Estimated by a model fitted to DFT

## monoclinic Ga2O3, Mg_Ga-Sc_Ga pair
estimated HSE06 results
energy gain upon Mg_Ga(0) + Sc_Ga(0) → Mg_Ga–Sc_Ga(0): 0.06 eV